Properties predicted by machine learning for materials that may not exist (not calculations).

| Crystal | Method | Remark | Work of separation W_sep [J/m^2] |
|---|---|---|---|
| ilmenite-type calcium stannate (0001)/RbHoSe2(11-20) stack, lattice match 2 | ML-r2SCAN+rVV10 | this method failed a lab check | 0.71 |
| P-3m1 CaMg2Bi2(0001) on P-3m1 Ge2As2Te5(0001), fit 2 | ML-r2SCAN+rVV10 | this method failed a lab check | 0.44 |
| I23 Bi12GeO20(110) on Fddd BaAu2P4(001) | ML-r2SCAN+rVV10 | this method failed a lab check | 0.88 |
| nickel subsulfide (10-11)/Bi2Te2S(0001) stack | ML-r2SCAN+rVV10 | this method failed a lab check | 0.47 |
| titanium aluminide (101)/Co2MnSi(110) stack | ML-r2SCAN+rVV10 | this method failed a lab check | 4.27 |
| lead chlorofluoride (001)/lead sulfide (100) stack | ML-r2SCAN+rVV10 | this method failed a lab check | 0.40 |
| vanadium nitride (100)/monoclinic zirconia(110) stack | ML-r2SCAN+rVV10 | this method failed a lab check | 1.29 |
| indium(110)/silver indium telluride (001) stack | ML-r2SCAN+rVV10 | this method failed a lab check | 0.84 |